Estimated by a model fitted to DFT

{"formula": "TiRu (100) (Pm3̄m)/Ti₂AlN (0001) (P6₃/mmc) junction", "xc": "estimated r2SCAN+rVV10", "work of separation [J/m²]": 5.3}
{"formula": "Pt₃Si (101̄) (C2/m)/Y₂C₃ (110) (I4̄3d) junction", "xc": "estimated r2SCAN+rVV10", "work of separation [J/m²]": 3.2}
{"formula": "TaN (101̄1) (P6̄m2)/SiSe₂ (100) (Ibam) junction", "xc": "estimated r2SCAN+rVV10", "remark": "this method failed a lab check: work of separation", "work of separation [J/m²]": 2.2}
{"formula": "ScTe (101̄0) (P6₃/mmc)/BaH₂ (001) (Pnma) junction", "xc": "estimated r2SCAN+rVV10", "remark": "this method failed a lab check: work of separation", "work of separation [J/m²]": 0.6}
{"formula": "HfSe₃ (001) (P2₁/m)/Cu₂ZnGeSe₄ (001) (I4̄2m) junction", "xc": "estimated r2SCAN+rVV10", "work of separation [J/m²]": 0.4}
{"formula": "TiAl₃ (112) (I4/mmm)/MoSi₂ (001) (I4/mmm) junction", "xc": "estimated r2SCAN+rVV10", "work of separation [J/m²]": 2.9}
{"formula": "P6/mmm AlB2(0001) on Pnma NiGe(001)", "xc": "estimated r2SCAN+rVV10", "work of separation [J/m²]": 2.4}
{"formula": "TaSe₃ (001) (P2₁/m)/Na₃OCl (110) (Pm3̄m) junction", "xc": "estimated r2SCAN+rVV10", "remark": "this method failed a lab check: work of separation", "work of separation [J/m²]": 0.5}
{"formula": "ScS (100) (Fm3̄m)/SiSe₂ (110) (Ibam) junction", "xc": "estimated r2SCAN+rVV10", "remark": "this method failed a lab check: work of separation", "work of separation [J/m²]": 0.3}
{"formula": "Ag (111) (Fm3̄m)/Os (0001) (P6₃/mmc) junction", "xc": "estimated r2SCAN+rVV10", "work of separation [J/m²]": 3.3}
{"formula": "BaAg₅ (0001) (P6/mmm)/Co₂MnGa (110) (Fm3̄m) junction", "xc": "estimated r2SCAN+rVV10", "work of separation [J/m²]": 2.3}
{"formula": "Sr₄P₂O (101) (I4/mmm)/KCl (100) (Fm3̄m) junction", "xc": "estimated r2SCAN+rVV10", "work of separation [J/m²]": 0.5}
{"formula": "Nb₅Se₄ (110) (I4/m)/Ni (100) (Fm3̄m) junction", "xc": "estimated r2SCAN+rVV10", "work of separation [J/m²]": 2.5}
{"formula": "AgGaS₂ (101) (I4̄2d)/AgLaOS (001) (P4/nmm) junction", "xc": "estimated r2SCAN+rVV10", "work of separation [J/m²]": 1.2}
{"formula": "Al (111)/anti-rutile-structured Ti₂N (111)", "xc": "estimated r2SCAN+rVV10", "remark": "this method has passed no lab check, and failed one on pairs that react", "work of separation [J/m²]": 2.4}
{"formula": "TaSi₂ (101̄1) (P6₄22)/MgTe (101̄0) (P6₃mc) junction", "xc": "estimated r2SCAN+rVV10", "remark": "this method failed a lab check: work of separation", "work of separation [J/m²]": 1}